Estimates from a network trained on simulations for real and hypothetical materials:

[an ML model of a learned potential] amorphous Si86Ta14 oxynitride with 26% N: density = 3.28 g/cm³